{"compound": "BaYAgTe2S(100)", "space_group": "No. 63", "system": "from the bulk band edges", "method": "ML-r2SCAN+rVV10", "VBM depth below vacuum [eV]": 4.44}